Calculated results with some random noise added

A-La2O3, zirconium–vacancy defect pair (Zr_La–v_O) / approximate HSE06 / (+2/+3) level relative to the valence band maximum 4.43 eV